Surrogate-model predictions

{"formula": "Si", "case": "Cr_Si-Fᵢ associate", "xc": "ML-estimated HSE", "complex binding energy for Cr_Si× + Fᵢ• ⇌ (Cr_Si–Fᵢ)• (> 0 is attractive) [eV]": 0.85}
{"formula": "HfO2", "sg": "Pca21", "case": "Si on Hf's site next to interstitial N", "xc": "estimated HSE", "complex binding energy for Si_Hf× + Nᵢ• ⇌ (Si_Hf–Nᵢ)• (> 0 is attractive) [eV]": 1.49}
{"formula": "AlN", "case": "Mn_Al-V_Al associate", "xc": "ML-HSE", "complex binding energy for Fermi level at the conduction band minimum (> 0 is attractive) [eV]": -1.37}
{"formula": "4H-SiC", "sg": "No. 186", "case": "Cl_C-Mg_C associate", "xc": "ML-predicted HSE", "complex binding energy for neutral pair from neutral constituents (> 0 is attractive) [eV]": 3.57}
{"formula": "bixbyite In₂O₃", "case": "Cl_O-Re_In associate", "xc": "ML-predicted HSE", "complex binding energy for Cl_O• + Re_In• + e⁻ ⇌ (Cl_O–Re_In)• (> 0 is attractive) [eV]": -0.35}
{"formula": "low quartz (SiO₂)", "case": "Te_O-V_Si associate", "xc": "estimated HSE", "complex binding energy for neutral pair from neutral constituents (> 0 is attractive) [eV]": 8.18}
{"formula": "wurtzite GaN", "sg": "P63mc", "case": "Si on Ga's site next to a vacancy of N", "xc": "ML-HSE", "complex binding energy for Si_Ga• + V_N′ ⇌ (Si_Ga–V_N)× (> 0 is attractive) [eV]": 0.29}
{"formula": "beta-Si₃N₄", "case": "O_N-Liᵢ associate", "xc": "surrogate HSE", "complex binding energy for O_N• + Liᵢ• ⇌ (O_N–Liᵢ)•• (> 0 is attractive) [eV]": -0.89}
{"formula": "anatase (TiO₂)", "case": "S_O-Zr_Ti associate", "xc": "estimated HSE", "complex binding energy for neutral pair from neutral constituents (> 0 is attractive) [eV]": -0.21}
{"formula": "rutile GeO₂", "case": "B_Ge-Ga_Ge associate", "xc": "ML-estimated HSE", "complex binding energy for B_Ge′ + Ga_Ge′ ⇌ (B_Ge–Ga_Ge)′′ (> 0 is attractive) [eV]": -0.27}